Please note that all values here are machine-learned estimates of the indicated method's results, not actual calculations or measurements. Some random noise has been added.

Property: relaxed separation work; system: Ru-ended RuSi(111) (caesium chloride structure) covered first with an amount of H equivalent to 0.11 ML and then with Cu(111) (remark: this method has passed no lab check, and failed one on pairs that react); estimated r2SCAN+rVV10 value: 2.9 J/m2.
Estimated r2SCAN predicts the interfacial work of separation (both surfaces relaxed, impurity retained by the one that binds it more strongly) for the Ir(111)-on-β-YF3-type YF3(111) interface carrying N at 0.44 monolayer coverage (remark: not checked against measurements) to be 0.0 J/m².
If estimated r2SCAN+rVV10 is used for RuB2(110) (ruthenium diboride structure) coated with Ag(001), with a sheet density of 9.9e14 Cl atoms per cm² at the boundary (remark: this method has passed no lab check, and failed one on pairs that react), the resulting relaxed work of adhesion is 1.1 J/m².
Modelling Ir(111) on Sr-ended SrHfO3(010) (orthorhombic perovskite structure) with 10.0 atoms of Mg per square nanometre trapped beneath the film (remark: not checked against measurements) with estimated r2SCAN, one finds that the separation energy per unit area (after relaxation, impurity kept on the side that minimizes the energy) is about 0.5 J/m2.
For a layer of Pd(111) on a substrate of MgAl2O4(001) (spinel structure) with Cl at 0.86 monolayer coverage sandwiched between them (remark: this method failed a lab check: a work of adhesion's change between two substrates), we find the estimated r2SCAN+rVV10 work of separation (relaxed separated slabs minus the joined interface, per unit area, with the impurity on its preferred side) to be 0.4 J/m².
With estimated r2SCAN+rVV10, the relaxed separation energy per unit area for CuZn(110) bonded to Mg-ended cubic perovskite-type KMgF3(001) with F at 4.2 atoms per nm² in between (remark: this method failed a lab check: a work of adhesion's change between two substrates) is 0.6 J/m2.
Question: For Tl(0001) bonded to β-gallia-type Ga2O3(100) with P at 0.86 monolayer coverage in between (remark: not checked against measurements), what is the film-substrate work of separation (including relaxation, with the impurity remaining on the surface where it is more stable) in estimated r2SCAN? Answer: 0.4 J/m2.
Density functional theory with estimated r2SCAN puts the relaxed work of adhesion for Au(001) deposited over Ti at 1/4 monolayer coverage on scheelite-type CaWO4(001) (remark: not checked against measurements) at 0.67 J/m².
Estimated r2SCAN+rVV10 puts the relaxed work of separation (cost per unit area of detaching the film, with the impurity on the more favourable face) for the interface between Ru(0001) and C-ended W2C(110) (ζ-Fe2N structure) containing Ti at an areal density of 7.5 nm^-2 (remark: this method has passed no lab check, and failed one on pairs that react) at 4.6 J/m2.
The relaxed work of separation (cost per unit area of detaching the film, with the impurity on the more favourable face) that estimated r2SCAN assigns to Cu3Au(111) on Co2Si-type Ni2Si(101) with 1/4 ML of B where the two meet (remark: not checked against measurements) is 2.5 J/m2.
The estimated r2SCAN+rVV10 data give the relaxed separation work for Os(0001) on delafossite-type PdCoO2(01-12) with 2.9e14 Cl atoms per square centimetre trapped beneath the film (remark: this method has passed no lab check, and failed one on pairs that react) as 0.81 J/m2.
Q: What is the estimated r2SCAN+rVV10 relaxed work of adhesion for Ni(001) on delafossite-type PtCoO2(01-12) with H at a coverage of 0.41 ML trapped beneath the film (remark: this method has passed no lab check, and failed one on pairs that react)? A: about 2.8 J/m2.
For reference, the estimated r2SCAN+rVV10 relaxed separation energy per unit area for Ag(001)/TiN(001) (rock salt structure) with an amount of B equivalent to 0.90 ML between film and substrate (remark: this method has passed no lab check, and failed one on pairs that react) is about 2.3 J/m².
If you need the relaxed adhesion energy (work per area to split the interface, minimized over which surface keeps the impurity) for Rh(111)/olivine-type BeAl2O4(100) with 10.4 H atoms per square nanometre between film and substrate (remark: not checked against measurements), estimated r2SCAN gives about 0.95 J/m².
Q: What is the estimated r2SCAN+rVV10 relaxed adhesion energy (work per area to split the interface, minimized over which surface keeps the impurity) for an interface holding O at 1.9 atoms per nm² between Cu(111) and ZrO2-ended BaZrO3(001) (cubic perovskite structure) (remark: this method failed a lab check: a work of adhesion's change between two substrates)? A: 1.3 J/m2.
